Q: What does ML-r²SCAN+rVV10 shifted to the HSE06 gap give for orthorhombic Br1 Lu1 Se1 [Pmmn, orthorhombic]?
A: The direct absorption edge (α = 1 μm⁻¹) is 3.8 eV.

Task: estimate the ML-r²SCAN shifted to the HSE06 gap result for MgAgSeF [P4/nmm].
Answer: direct absorption edge (α = 1 μm⁻¹) 1.9 eV

Task: estimate the ML-r²SCAN+rVV10 shifted to the HSE06 gap result for EuHgGeS4 [Ama2].
Answer: direct absorption edge (α = 1 μm⁻¹) 1.7 eV

Q: What does ML-r²SCAN shifted to the HSE06 gap with spin–orbit coupling give for monoclinic Ca1 Cd1 O8 S2 [C2/c, monoclinic]?
A: The direct absorption edge (α = 1 μm⁻¹) is 6.6 eV.

Task: estimate the ML-r²SCAN+U shifted to the HSE06 gap result for CuBe30NiO32 [P4/mmm].
Answer: direct absorption edge (α = 1 μm⁻¹) 5.6 eV

Task: estimate the ML-r²SCAN shifted to the HSE06 gap result for trigonal Ag1 F6 Li1 Pt1 [P-31c, trigonal].
Answer: direct absorption edge (α = 1 μm⁻¹) 3.7 eV

Q: What does ML-r²SCAN+rVV10 shifted to the HSE06 gap give for hexagonal N2 O5 [P63/mmc, hexagonal]?
A: The direct absorption edge (α = 1 μm⁻¹) is 3.7 eV.

Task: estimate the ML-r²SCAN+rVV10 shifted to the HSE06 gap result for triclinic Ge26 H16 N8 O2 [P-1, triclinic].
Answer: direct absorption edge (α = 1 μm⁻¹) 2.1 eV

Q: What does ML-r²SCAN shifted to the HSE06 gap with spin–orbit coupling give for rhombohedral Ca2 Np1 O6 Rb1 [R3, rhombohedral]?
A: The direct absorption edge (α = 1 μm⁻¹) is 3.0 eV.

Task: estimate the ML-r²SCAN+U shifted to the HSE06 gap result for CaSm2Ga2O7 [Cc].
Answer: direct absorption edge (α = 1 μm⁻¹) 5.6 eV

Q: What does ML-r²SCAN shifted to the HSE06 gap with spin–orbit coupling give for BeTiO3 [R-3]?
A: The direct absorption edge (α = 1 μm⁻¹) is 4.6 eV.

Q: What does ML-r²SCAN+rVV10 shifted to the HSE06 gap give for Cs2TcBrCl5 [I4mm]?
A: The direct absorption edge (α = 1 μm⁻¹) is 3.3 eV.